## Sr0.5Pb0.5ZrO3/Ba0.5Pb0.5Sn0.5Ti0.5O3 on BaSnO3(001)
an ML model of a dielectric-dependent hybrid+SOC results
remark: this method failed a lab check
band offset CBM(Ba0.5Pb0.5Sn0.5Ti0.5O3) − CBM(Sr0.5Pb0.5ZrO3): -0.90 eV

## LaAlO3/KTaO3 on LaGaO3(001)
an ML model of a dielectric-dependent hybrid+SOC results
remark: this method failed a lab check
band offset CBM(KTaO3) − CBM(LaAlO3): -1.79 eV

## β-Lu2O3/β-Al1.5In0.25Ga0.25O3 on β-Al1.25Ga0.75O3(−201)
an ML model of a dielectric-dependent hybrid+SOC results
remark: this method failed a lab check
band offset CBM(β-Al1.5In0.25Ga0.25O3) − CBM(β-Lu2O3): -0.65 eV

## β-Al0.75In0.5Ga0.75O3/β-Al1.5Ga0.5O3 on β-Al1.25Ga0.75O3(001)
an ML model of a dielectric-dependent hybrid+SOC results
remark: this method failed a lab check
band offset CBM(β-Al1.5Ga0.5O3) − CBM(β-Al0.75In0.5Ga0.75O3): 1.49 eV

## LaGaO3/La0.5Y0.5Ga0.25Sc0.75O3, coherently strained to (001)-oriented KNb0.25Sb0.75O3
an ML model of a dielectric-dependent hybrid+SOC results
remark: this method failed a lab check
band offset CBM(La0.5Y0.5Ga0.25Sc0.75O3) − CBM(LaGaO3): 0.90 eV

## PbHfxSn1−xO3 (x = 0.75)/SrxPb1−xHfO3 (x = 0.5), coherently strained to (001)-oriented BiYO3
an ML model of a dielectric-dependent hybrid+SOC results
remark: this method failed a lab check
band offset CBM(Sr0.5Pb0.5HfO3) − CBM(PbHf0.75Sn0.25O3): 1.00 eV

## BaTiO3/PbHfO3, coherently strained to (001)-oriented Ba0.5Ca0.5TiO3
an ML model of a dielectric-dependent hybrid+SOC results
remark: this method failed a lab check
band offset CBM(PbHfO3) − CBM(BaTiO3): 0.33 eV

## LaxBi1−xScO3 (x = 0.5)/KxAg1−xNbO3 (x = 0.5), coherently strained to (001)-oriented La0.5Bi0.5ScO3
an ML model of a dielectric-dependent hybrid+SOC results
remark: this method failed a lab check
band offset CBM(K0.5Ag0.5NbO3) − CBM(La0.5Bi0.5ScO3): -1.60 eV

## BaxSr1−xHfO3 (x = 0.5)/Y0.5Bi0.5Sc0.25Lu0.75O3, coherently strained to (001)-oriented LaYO3
an ML model of a dielectric-dependent hybrid+SOC results
remark: this method failed a lab check
band offset CBM(Y0.5Bi0.5Sc0.25Lu0.75O3) − CBM(Ba0.5Sr0.5HfO3): -0.56 eV

## PbTiO3/KxNa1−xNbO3 (x = 0.5), coherently strained to (001)-oriented K0.5Ag0.5NbO3
an ML model of a dielectric-dependent hybrid+SOC results
remark: this method failed a lab check
band offset CBM(K0.5Na0.5NbO3) − CBM(PbTiO3): -0.41 eV

## SrZrxSn1−xO3 (x = 0.75)/SrSnO3, coherently strained to (001)-oriented Sr0.5Pb0.5HfO3
an ML model of a dielectric-dependent hybrid+SOC results
remark: this method failed a lab check
band offset CBM(SrSnO3) − CBM(SrZr0.75Sn0.25O3): -2.29 eV

## AgTaO3/LaAlxLu1−xO3 (x = 0.75), coherently strained to (001)-oriented SrTiO3
an ML model of a dielectric-dependent hybrid+SOC results
remark: this method failed a lab check
band offset CBM(LaAl0.75Lu0.25O3) − CBM(AgTaO3): 2.45 eV